crystal  space group  system  theory  remark  result
a-Zr0.38Hf0.34La0.28O1.86  -  -  ML-r2SCAN+rVV10  a learned potential made the glass  Young's modulus of elasticity 119 GPa
BaSnF6 (01-12) on SiSe2 (110), coincidence cell 2  -  -  ML-r2SCAN+rVV10 with HSE06 band edges  -  valence-band edge of BaSnF6 above that of SiSe2 -4.7 eV
NiAl (110) contact to 1L-GeS  -  -  ML-r2SCAN+rVV10  -  ideal work of separation (unrelaxed) 1.3 J/m2
CaAl2 on GaSb(001)  -  -  ML-r2SCAN with HSE06 band edges  this method failed a lab check  Ec − EF at the interface 0.1 eV
interface between a-Si0.8Be0.2O1.8 and GaAs  -  -  ML-r2SCAN with hybrid band edges  a learned potential made the glass; this method failed a lab check  conduction-band offset ΔEc (Si0.8Be0.2O1.8 relative to GaAs) 3.9 eV
interface of In0.5Al0.125Ga0.375As with Al0.125Ga0.875As0.25P0.75 (substrate: In0.25Ga0.75As(001))  -  -  ML-HSE06+SOC  this method failed a lab check  conduction-band edge of Al0.125Ga0.875As0.25P0.75 above that of In0.5Al0.125Ga0.375As 0.3 eV
Er3MgCrS7  P63  at 300 K  ML-r2SCAN meta-GGA  -  isotopically pure lattice thermal conductivity 1.8 W/mK
monoclinic cobalt diphosphide (CoP2)  No. 14  nitrogen atom occupying a phosphorus lattice site (N_P), at the chemical potential limit most favorable to the defect  ML-r2SCAN with HSE06 band edges  further charges may be stable  formation energy with the Fermi level at midgap 2.5 eV
KF (100)/Cu2CdSnS4 (001) stack  -  -  ML-r2SCAN+rVV10  this method failed a lab check  separation work 0.4 J/m2
hexagonal Ga4Zn2Ba3(0001) surface  No. 187  -  ML-RPBE  -  RPBE-calculated hydrogen adsorption energy ΔE_H* -0.4 eV
RbHoS2 (10-14) on Lu2O3 (110)  -  -  ML-r2SCAN+rVV10 with HSE06 band edges  4f levels left out  valence-band edge of RbHoS2 above that of Lu2O3 1.6 eV
trigonal Bi3In4Cs  No. 164  -  ML-r2SCAN+rVV10  -  predicted energy band gap 0.0 eV
Ca2CuZn  R3m  (01-12) surface  ML-r2SCAN+rVV10  -  surface energy 0.7 J/m2
monoclinic calcium dihydroxide (Ca(OH)2)  No. 15  -  ML-r2SCAN meta-GGA  -  G-modulus 27 GPa
NbPO2F2  P63mc  -  ML-r2SCAN+rVV10  -  hole effective mass mh* 1.8 m_0
NbSi3 on amorphous ZrO2 with 2 O/nm² between them  -  -  ML-r2SCAN meta-GGA  a learned potential made the glass  work of separation W_sep without relaxation 2.7 J/m2
hexagonal InNbTiC  No. 187  -  ML-r2SCAN meta-GGA  -  predicted energy band gap 0.0 eV
monoclinic AgMn3H2Sb3O12  No. 15  -  ML-r2SCAN+U  -  effective mass of electrons 0.4 m_0
tetragonal ZnAg4Sc5  No. 123  -  ML-r2SCAN meta-GGA  -  G-modulus 37 GPa
trigonal diyttrium dioxide sulfide (Y2O2S)  No. 164  oxygen vacancy defect (Vac_O)  ML-DD-RSH-CAM  further charges may be stable  charge-state transition level (0/+1) referenced to the VBM 3.3 eV
Li30Ni3Rh4O26  C2/c  -  ML-r2SCAN, quasi-harmonic to first order  -  average linear CTE at room temperature (r2SCAN) 16 ppm/K
La2Ir2O7  Cmc21  -  ML-r2SCAN meta-GGA  -  predicted energy band gap 0.0 eV
Na (110)–NaCl (001) interface  -  -  ML-r2SCAN+rVV10  this method failed a lab check  ideal work of separation (W_sep) 0.2 J/m2
a-Ga0.68Sc0.32O1.5  -  -  ML-r2SCAN meta-GGA  a learned potential made the glass  formation energy per atom -2.6 eV per atom